Learned estimates of DFT results for known or invented materials:

orthorhombic Ga2La2Pd3 (Cmcm) / ML-r2SCAN meta-GGA / D(E_F) 0.52 per eV per atom